Values estimated by a neural network

ML-DFT-r2SCAN run on Al7 C14 Cr21 Ge1 Pm7 [I4mm] finished: room-temperature resistivity = 113 μΩ-cm
ML-DFT-r2SCAN run on Cu1 H1 Mg2 Ni3 Pt2 [R3̄m] finished: room-temperature resistivity = 14.3 μΩ-cm
ML-PBEsol+SOC run on Zr2GaSbAs2 [P-3m1] finished: room-temperature resistivity = 39.0 μΩ-cm
ML-DFT-r2SCAN run on Rh₃Cu intermetallic [Pm3̄m] finished: room-temperature resistivity = 10.8 μΩ-cm